Learned estimates of DFT results for known or invented materials (not simulated directly)

1. interface of β-(Al0.75Ga0.25)2O3 with β-AlGaO3 (substrate: β-Ga2O3(010)): an ML model of a dielectric-dependent hybrid + SOC (remark: this method failed a lab check) ΔE_v (β-Al1.5Ga0.5O3 relative to β-AlGaO3) -0.12 eV
2. interface of Ba0.5Pb0.5TiO3 with KTa0.5Sb0.5O3 (substrate: NdGaO3(001)): an ML model of a dielectric-dependent hybrid + SOC (remark: this method failed a lab check) ΔE_v (Ba0.5Pb0.5TiO3 relative to KTa0.5Sb0.5O3) 1.73 eV
3. BaHf0.5Ge0.5O3/SrZrO3 on Ba0.5Pb0.5Sn0.5Ti0.5O3(001): an ML model of a dielectric-dependent hybrid + SOC (remark: this method failed a lab check) ΔE_v (BaHf0.5Ge0.5O3 relative to SrZrO3) 0.18 eV
4. interface of PbZrO3 with PbZr0.5Hf0.5O3 (substrate: Ba0.5Sr0.5Zr0.75Sn0.25O3(001)): an ML model of a dielectric-dependent hybrid + SOC (remark: this method failed a lab check) ΔE_v (PbZrO3 relative to PbZr0.5Hf0.5O3) 0.04 eV
5. interface of BaSnO3 with LaScO3 (substrate: BiSc0.75Lu0.25O3(001)): an ML model of a dielectric-dependent hybrid + SOC (remark: this method failed a lab check) ΔE_v (BaSnO3 relative to LaScO3) -0.63 eV
6. interface of LaGaO3 with K0.5Na0.5Ta0.25Nb0.75O3 (substrate: SrTiO3(001)): an ML model of a dielectric-dependent hybrid + SOC (remark: this method failed a lab check) ΔE_v (LaGaO3 relative to K0.5Na0.5Ta0.25Nb0.75O3) -0.04 eV
7. Ca0.5Pb0.5HfO3/LaScO3 on KNb0.5Sb0.5O3(001): an ML model of a dielectric-dependent hybrid + SOC (remark: this method failed a lab check) ΔE_v (Ca0.5Pb0.5HfO3 relative to LaScO3) 1.06 eV
8. LaInO3/Ba0.5Sr0.5Sn0.75Ge0.25O3 on SrTiO3(001): an ML model of a dielectric-dependent hybrid + SOC (remark: this method failed a lab check) ΔE_v (LaInO3 relative to Ba0.5Sr0.5Sn0.75Ge0.25O3) 0.76 eV
9. interface of β-Al0.75In0.25GaO3 with β-Al0.5In0.25Ga1.25O3 (substrate: β-Al1.25Ga0.75O3(−201)): an ML model of a dielectric-dependent hybrid + SOC (remark: this method failed a lab check) ΔE_v (β-Al0.75In0.25GaO3 relative to β-Al0.5In0.25Ga1.25O3) -0.11 eV
10. interface of La0.5Bi0.5ScO3 with LaGaO3 (substrate: KTaO3(001)): an ML model of a dielectric-dependent hybrid + SOC (remark: this method failed a lab check) ΔE_v (La0.5Bi0.5ScO3 relative to LaGaO3) 0.89 eV
11. interface of β-(Al0.125Ga0.875)2O3 with β-Ga2O3 (substrate: β-Al1.5In0.5O3(001)): an ML model of a dielectric-dependent hybrid + SOC (remark: this method failed a lab check) ΔE_v (β-Al0.25Ga1.75O3 relative to β-Ga2O3) 0.00 eV
12. interface of K0.5Na0.5TaO3 with BaZrO3 (substrate: Ba0.5Ca0.5TiO3(001)): an ML model of a dielectric-dependent hybrid + SOC (remark: this method failed a lab check) ΔE_v (K0.5Na0.5TaO3 relative to BaZrO3) 0.00 eV
13. AgTaO3/SrZrO3 on KNbO3(001): an ML model of a dielectric-dependent hybrid + SOC (remark: this method failed a lab check) ΔE_v (AgTaO3 relative to SrZrO3) 1.02 eV
14. interface of K0.5Ag0.5NbO3 with NaTa0.5Nb0.5O3 (substrate: Sr0.5Pb0.5Sn0.75Ti0.25O3(001)): an ML model of a dielectric-dependent hybrid + SOC (remark: this method failed a lab check) ΔE_v (K0.5Ag0.5NbO3 relative to NaTa0.5Nb0.5O3) 0.30 eV
15. interface of PbHf0.5Sn0.5O3 with PbSnO3 (substrate: CaZrO3(001)): an ML model of a dielectric-dependent hybrid + SOC (remark: this method failed a lab check) ΔE_v (PbHf0.5Sn0.5O3 relative to PbSnO3) 0.13 eV
16. interface of Ba0.5Pb0.5Zr0.5Ti0.5O3 with Ca0.5Pb0.5Zr0.5Hf0.5O3 (substrate: SrTiO3(001)): an ML model of a dielectric-dependent hybrid + SOC (remark: this method failed a lab check) ΔE_v (Ba0.5Pb0.5Zr0.5Ti0.5O3 relative to Ca0.5Pb0.5Zr0.5Hf0.5O3) -0.42 eV
17. SrSn0.5Ti0.5O3/SrHf0.25Sn0.75O3 on La0.5Y0.5Ga0.25Sc0.75O3(001): an ML model of a dielectric-dependent hybrid + SOC (remark: this method failed a lab check) ΔE_v (SrSn0.5Ti0.5O3 relative to SrHf0.25Sn0.75O3) 0.38 eV
18. interface of β-Al0.75In0.5Ga0.75O3 with β-(Al0.75Ga0.25)2O3 (substrate: β-Ga2O3(−201)): an ML model of a dielectric-dependent hybrid + SOC (remark: this method failed a lab check) ΔE_v (β-Al0.75In0.5Ga0.75O3 relative to β-Al1.5Ga0.5O3) 0.68 eV
19. interface of KNb0.25Sb0.75O3 with KNbO3 (substrate: KTaO3(001)): an ML model of a dielectric-dependent hybrid + SOC (remark: this method failed a lab check) ΔE_v (KNb0.25Sb0.75O3 relative to KNbO3) -0.41 eV
20. LaGaO3/BaTiO3 on Sr0.5Pb0.5TiO3(001): an ML model of a dielectric-dependent hybrid + SOC (remark: this method failed a lab check) ΔE_v (LaGaO3 relative to BaTiO3) -0.34 eV
21. interface of β-AlGaO3 with β-(Al0.375Ga0.625)2O3 (substrate: β-Al0.5In0.25Ga1.25O3(010)): an ML model of a dielectric-dependent hybrid + SOC (remark: this method failed a lab check) ΔE_v (β-AlGaO3 relative to β-Al0.75Ga1.25O3) -0.03 eV
22. interface of NaSbO3 with La0.5Bi0.5AlO3 (substrate: SrHf0.25Ti0.75O3(001)): an ML model of a dielectric-dependent hybrid + SOC (remark: this method failed a lab check) ΔE_v (NaSbO3 relative to La0.5Bi0.5AlO3) -0.85 eV
23. interface of La0.5Bi0.5InO3 with NaSbO3 (substrate: BaTiO3(001)): an ML model of a dielectric-dependent hybrid + SOC (remark: this method failed a lab check) ΔE_v (La0.5Bi0.5InO3 relative to NaSbO3) 1.32 eV
24. interface of PbHfO3 with La0.5Y0.5ScO3 (substrate: PrScO3(001)): an ML model of a dielectric-dependent hybrid + SOC (remark: this method failed a lab check) ΔE_v (PbHfO3 relative to La0.5Y0.5ScO3) 0.81 eV
25. interface of β-Al0.5In0.5GaO3 with β-(Al0.625Ga0.375)2O3 (substrate: β-Ga2O3(001)): an ML model of a dielectric-dependent hybrid + SOC (remark: this method failed a lab check) ΔE_v (β-Al0.5In0.5GaO3 relative to β-Al1.25Ga0.75O3) 0.43 eV
26. interface of β-AlGaO3 with β-AlIn0.25Ga0.75O3 (substrate: β-Ga2O3(010)): an ML model of a dielectric-dependent hybrid + SOC (remark: this method failed a lab check) ΔE_v (β-AlGaO3 relative to β-AlIn0.25Ga0.75O3) 0.08 eV
27. interface of PbGeO3 with Na0.5Ag0.5TaO3 (substrate: LSAT(001)): an ML model of a dielectric-dependent hybrid + SOC (remark: this method failed a lab check) ΔE_v (PbGeO3 relative to Na0.5Ag0.5TaO3) 0.20 eV
28. CaSnO3/NaTa0.5Sb0.5O3 on LaLuO3(001): an ML model of a dielectric-dependent hybrid + SOC (remark: this method failed a lab check) ΔE_v (CaSnO3 relative to NaTa0.5Sb0.5O3) -0.26 eV
29. BaTiO3/SrZr0.75Hf0.25O3 on LaScO3(001): an ML model of a dielectric-dependent hybrid + SOC (remark: this method failed a lab check) ΔE_v (BaTiO3 relative to SrZr0.75Hf0.25O3) 0.92 eV
30. interface of Ba0.5Sr0.5Hf0.25Ti0.75O3 with Ba0.5Ca0.5Sn0.75Ti0.25O3 (substrate: AgNbO3(001)): an ML model of a dielectric-dependent hybrid + SOC (remark: this method failed a lab check) ΔE_v (Ba0.5Sr0.5Hf0.25Ti0.75O3 relative to Ba0.5Ca0.5Sn0.75Ti0.25O3) 0.60 eV
31. interface of PbHfO3 with BaZr0.5Ti0.5O3 (substrate: BaTiO3(001)): an ML model of a dielectric-dependent hybrid + SOC (remark: this method failed a lab check) ΔE_v (PbHfO3 relative to BaZr0.5Ti0.5O3) 0.89 eV
32. Sr0.5Ca0.5Zr0.75Sn0.25O3/LaScO3 on LaAl0.5Lu0.5O3(001): an ML model of a dielectric-dependent hybrid + SOC (remark: this method failed a lab check) ΔE_v (Sr0.5Ca0.5Zr0.75Sn0.25O3 relative to LaScO3) -0.67 eV